Machine-learning estimates, not calculations

Within ML-r2SCAN+rVV10, the Be (10-11) [P6_3/mmc]/BaO2H2 (001) [P2_1/c] interface (remark: this method failed a lab check: work of separation) is found to have an interfacial work of separation of 0.44 J m-2. Within ML-r2SCAN+rVV10, the Ir3Si (110) [I4/mcm]/BN (110) [F-43m] interface (remark: this method failed a lab check: work of separation) is found to have an interfacial work of separation of 2.13 J m-2. Within ML-r2SCAN+rVV10, P-4m2 AlInP2(001) [zincblende (100)] on Fm-3m Li2Te(111) is found to have an interfacial work of separation of 0.79 J m-2. Within ML-r2SCAN+rVV10, the Sn (110) [I4_1/amd]/BaBiO3 (10-1) [C2/m] interface (remark: this method failed a lab check: work of separation) is found to have an interfacial work of separation of 1.8 J m-2. the PdCoO2 (0001) [R-3m]/BaMoO4 (101) [I4_1/a] interface was studied in ML-r2SCAN+rVV10 (remark: this method failed a lab check: work of separation), where its interfacial work of separation equals 1.19 J m-2. Within ML-r2SCAN+rVV10, I4/mcm Ta2B(001) on Fm-3m YSe(100) is found to have an interfacial work of separation of 2.11 J m-2. the CuSe2 (010) [Pnnm]/CsS (011) [Immm] interface was studied in ML-r2SCAN+rVV10 (remark: this method failed a lab check: work of separation), where its interfacial work of separation equals 0.32 J m-2. Pbcn W2C(010) on Pnma Nb2C(100) was studied in ML-r2SCAN+rVV10, where its interfacial work of separation equals 5.13 J m-2.